formula  symmetry  functional  free-carrier plasma frequency [eV]
Mg2Rh3Zn  Cmmm  ML-r2SCAN meta-GGA  6.4
Sc₃Cr₃B₄  Amm2, orthorhombic  ML-r2SCAN meta-GGA  1.9
Mn₂NiGa  P4/nmm, tetragonal  ML-r2SCAN meta-GGA  3.7
Sr₅Mg₇Zn₁₀Bi₂  Cmmm, orthorhombic  ML-r2SCAN meta-GGA  3.2
SrLaZn₃Ga  P1, triclinic  ML-r2SCAN meta-GGA  2.7
Bi₂In₂S₅  P-3m1, trigonal  ML-r2SCAN+rVV10  1.6
Y₅Pd₂Rh₂  Cmce, orthorhombic  ML-r2SCAN+rVV10  2.4
LaSc5Zn15PtAu  Pm  ML-r2SCAN meta-GGA  2.7
SrMgAu₂Si₂  P-3m1, trigonal  ML-r2SCAN meta-GGA  5.1
Sc₇Fe₂Se₂  I-4m2, tetragonal  ML-r2SCAN meta-GGA  1.2
Pt₂Au₂Bi  Immm, orthorhombic  ML-r2SCAN+rVV10  5.5
TbCa₂Si₂  P4/nmm, tetragonal  ML-r2SCAN meta-GGA  2.2
Ba₃ScPd₃Pt  P-4m2, tetragonal  ML-r2SCAN meta-GGA  2.8
Mg₂Ta₃O₈  C2/m, monoclinic  ML-r2SCAN meta-GGA  1.5
SrPdZn₂  R3m, rhombohedral  ML-r2SCAN meta-GGA  5.7
Ba₃Au₄Sn₄  Immm, orthorhombic  ML-r2SCAN meta-GGA  3.4